Task: estimate the ML model of a dielectric-dependent hybrid + SOC result for Ba0.5Pb0.5ZrO3/LaInO3 on K0.5Ag0.5NbO3(001) (remark: this method failed a lab check).
Answer: band offset CBM(LaInO3) − CBM(Ba0.5Pb0.5ZrO3) 0.5 eV

Task: estimate the ML model of a dielectric-dependent hybrid + SOC result for the Ba0.5Ca0.5Hf0.25Sn0.75O3/YInO3 heterojunction (substrate: BaHf0.75Ti0.25O3(001)) (remark: this method failed a lab check).
Answer: band offset CBM(YInO3) − CBM(Ba0.5Ca0.5Hf0.25Sn0.75O3) 0.5 eV

Q: What does an ML model of a dielectric-dependent hybrid + SOC give for the PbSnO3/Ba0.5Sr0.5ZrO3 heterojunction (substrate: BiIn0.5Y0.5O3(001)) (remark: this method failed a lab check)?
A: The band offset CBM(Ba0.5Sr0.5ZrO3) − CBM(PbSnO3) is 1.7 eV.

Q: What does an ML model of a dielectric-dependent hybrid + SOC give for the KTaO3/SrSnO3 heterojunction (substrate: SrZr0.25Ti0.75O3(001)) (remark: this method failed a lab check)?
A: The band offset CBM(SrSnO3) − CBM(KTaO3) is 0.3 eV.